Surrogate-model predictions

{"compound": "ZrO2", "system": "vacancy-mediated N_O (V_O partner) in the -1 charge state, tetragonal", "method": "surrogate HSE06", "long-range migration barrier [eV]": 2.61}
{"compound": "3C-SiC", "space_group": "F-43m", "system": "substitutional Cl on the C site immediately neighbouring Be substituting for Si", "method": "surrogate HSE06", "binding energy of the complex formed via Be_Si(-2) + Cl_C(+1) → Be_Si–Cl_C(-1) [eV]": 3.13}
{"compound": "TiO2", "space_group": "I41/amd", "system": "Lu migration by the vacancy mechanism, anatase, on Ti's site, paired with a vacancy of Ti, charge -5", "method": "ML-estimated r2SCAN", "activation energy for migration [eV]": 2.35}
{"compound": "rhombohedral LaAlO3", "space_group": "R-3c", "system": "nearest-neighbour pair of the Ge_Al substitutional defect and Sn at a site normally held by La", "method": "ML-HSE06", "binding energy, neutral complex from neutral partners [eV]": 1.6}
{"compound": "α-Al2O3", "system": "Fe_Al substitutional defect directly beside C occupying one O site", "method": "ML-estimated HSE06", "pair binding energy (C_O(+6) + Fe_Al(0) → C_O–Fe_Al(+6)) [eV]": 0.63}
{"compound": "beta-Si3N4", "space_group": "P63/m", "system": "Sn replacing a Si atom beside Ga substituting for Si", "method": "surrogate HSE06", "remark": "shallow levels aren't counted", "position of the -1/-3 level above the VBM [eV]": 4.68}
{"compound": "alpha-GaN", "system": "La on Ga's site next to P on Ga's site", "method": "ML-estimated HSE06", "pair binding energy for a Fermi level at mid-gap [eV]": 0.43}
{"compound": "monoclinic HfO2", "system": "vacant Hf site beside N on the O site", "method": "surrogate HSE06", "pair binding energy at total charge +3 [eV]": 5.97}
{"compound": "zinc-blende GaAs", "space_group": "F-43m", "system": "Cu on Ga's site next to F on As's site", "method": "ML-estimated HSE06", "neutral-state association energy [eV]": 2.78}
{"compound": "zinc-blende CdTe", "system": "B on Cd's site next to I on Te's site", "method": "ML-predicted HSE06", "equilibrium binding energy at the valence band's top [eV]": -0.36}
{"compound": "C", "space_group": "Fd-3m", "system": "Ag on C's site next to interstitial Mn", "method": "estimated HSE06", "association energy for Ag_C(0) + Mn_i(+1) → Ag_C–Mn_i(+1) [eV]": 4.76}
{"compound": "diamond cubic Si", "space_group": "Fd-3m", "system": "Se on Si's site next to interstitial H", "method": "estimated HSE06", "fixed-charge binding energy for Se_Si(+1) + H_i(-1) → Se_Si–H_i(0) [eV]": 1.42}
{"compound": "monoclinic Ga2O3", "system": "B on the Ga site paired with an extra, interstitial Cu atom", "method": "ML-estimated HSE06", "remark": "shallow levels aren't counted", "energy of the +1/-1 transition above the valence band top [eV]": 4.07}
{"compound": "InGaZnO4", "space_group": "P2/m", "system": "nearest-neighbour configuration of the Re_In substitutional defect and one H atom in an interstitial position, an ordered alloy", "method": "estimated HSE06", "remark": "shallow levels aren't counted", "+4/+3 transition level relative to the CBM (downward) [eV]": 1.53}
{"compound": "CaF2", "space_group": "Fm-3m", "system": "mobile interstitial Cr, q = +1, fluorite-type", "method": "ML-predicted r2SCAN", "migration barrier [eV]": 1.72}
{"compound": "Sc2O3", "system": "Br(i) with charge -1, bixbyite", "method": "ML-r2SCAN", "migration energy [eV]": 1.67}
{"compound": "zinc-blende BAs", "system": "interstitial F adjacent to Mg at a site normally held by B", "method": "surrogate HSE06", "binding energy evaluated at mid-gap [eV]": 0.23}
{"compound": "BN", "space_group": "F-43m", "system": "single In atom replacing B directly beside substitutional Ti on the B site", "method": "ML-estimated HSE06", "remark": "shallow levels aren't counted", "ε(+1/0) measured down from the conduction band edge [eV]": 2.02}
{"compound": "cubic In2O3", "system": "Ca_In-P_O pair", "method": "ML-predicted HSE06", "remark": "shallow levels aren't counted", "+4/+2 thermodynamic level (from VBM) [eV]": 1.79}
{"compound": "SiGe, ordered as zinc blende (the real alloy is random)", "system": "Au_Si-B_Si complex", "method": "ML-estimated HSE06", "binding energy (positive if they attract) (Fermi level at mid-gap) [eV]": -0.09}
{"compound": "sinoite (Si2N2O)", "system": "Ca_Si-P_Si complex", "method": "ML-predicted HSE06", "binding energy (attraction positive) for Ca_Si(-1) + P_Si(+1) → Ca_Si–P_Si(0) [eV]": 1.48}
{"compound": "Hf0.5Zr0.5O2 in hafnia's polar orthorhombic form, with Hf and Zr in alternate (001) planes", "system": "Co_i-H_i pair", "method": "estimated HSE06", "reaction energy gain for Co_i(+2) + H_i(+1) → Co_i–H_i(+3) [eV]": -0.27}
{"compound": "ZnSe", "space_group": "F-43m", "system": "S migration by the vacancy mechanism, zinc-blende, on Se's site, paired with a vacancy of Se, charge +2", "method": "ML-estimated r2SCAN", "migration barrier [eV]": 1.5}
{"compound": "wurtzite ZnO", "space_group": "P63mc", "system": "Zn-on-O substitution directly beside the Cu-on-Zn substitution", "method": "estimated HSE06", "remark": "shallow levels aren't counted", "transition level above valence band (+4/+3) [eV]": 0.61}
{"compound": "Y3Al5O12", "system": "Ni(i), q = +1, garnet", "method": "ML-estimated r2SCAN", "hopping barrier for long-range diffusion [eV]": 0.5}
{"compound": "rock-salt MgO", "system": "nearest-neighbor pair of Sc on the Mg site and Ga replacing a Mg atom", "method": "ML-predicted HSE06", "complex binding energy, Ga_Mg(-1) + Sc_Mg(+1) → Ga_Mg–Sc_Mg(0) [eV]": 0.68}
{"compound": "bulk 2H-MoS2", "system": "one W atom in place of a host Mo atom directly beside substitutional Hf on the Mo site", "method": "estimated HSE06", "binding energy (positive if they attract) (between neutral defects) [eV]": -0.07}
{"compound": "bixbyite Y2O3", "system": "As substituting O and migrating via a O vacancy carrying total charge -1", "method": "surrogate HSE06", "rate-limiting migration barrier [eV]": 2.71}
{"compound": "hexagonal La2O3", "system": "Hf on La's site next to I on O's site", "method": "estimated HSE06", "remark": "shallow levels aren't counted", "ε(+8/+6) above the valence band maximum [eV]": 0.03}
{"compound": "zinc-blende ZnTe", "system": "Be_i defect and K occupying one Zn site side by side", "method": "ML-estimated HSE06", "association energy for K_Zn(-1) + Be_i(0) → K_Zn–Be_i(-1) [eV]": 0.22}
{"compound": "zinc-blende ZnS", "space_group": "F-43m", "system": "interstitial F and La on the Zn sublattice side by side", "method": "ML-predicted HSE06", "binding energy in the neutral charge state [eV]": 3.68}
{"compound": "rutile GeO2", "space_group": "P42/mnm", "system": "Ca on Ge's site next to Na on Ge's site", "method": "surrogate HSE06", "binding energy for Ca_Ge(-2) + Na_Ge(-3) → Ca_Ge–Na_Ge(-5) [eV]": -1.98}